Output of a DFT surrogate for known or invented materials (not simulated directly):

We ran ML-DFT-r2SCAN on Ca3Y2TiRh6 in P4/mmm and found that its interband imaginary permittivity ε″ at 2 eV is 10.5. When Mg1 S3 Y2 in #139 is calculated with ML-DFT-r2SCAN, the imaginary part of the relative permittivity at 633 nm is 6.0.